# ML estimates for possibly hypothetical materials

formula  method  remark  estimated bandgap with tail states [eV]
amorphous Si62Ta21Sr17 oxide  ML-r2SCAN meta-GGA  a learned potential made the glass  4.00